Estimates for ideal, clean interfaces

Crystal, Theory, Remark, Work of separation [J/m²]
ZrSi2(010) (Cmcm)/Sr2Ge(001) (Pnma) interface, surrogate r²SCAN+rVV10, this method failed a lab check: work of separation, 1.8
VN(100) (Fm-3m)/BaWO4(001) (I41/a) interface, surrogate r²SCAN+rVV10, this method failed a lab check: work of separation, 0.7
Ni3Se2(11-20) (R32)/SiO2(100) (P41212) interface, surrogate r²SCAN+rVV10, this method failed a lab check: work of separation, 2.2
TaN(11-20) (P-6m2)/Ca3V2O8(201) (C2/m) interface, surrogate r²SCAN+rVV10, this method failed a lab check: work of separation, 2